Surrogate-model predictions for possibly hypothetical materials.

- NbNOCl6 (space group #199), (100) surface plane: ML-r²SCAN+rVV10 surface formation energy 0.15 J/m2
- RbNaVMoO6 (space group #129), (001) surface plane: ML-r2SCAN surface formation energy 0.34 J/m2
- ScW2Re2C4 (space group #186), (10-10) surface plane: ML-r2SCAN surface formation energy 2.86 J/m2
- BiAg3Au (space group #11), (001) surface plane: ML-r2SCAN surface formation energy 0.61 J/m2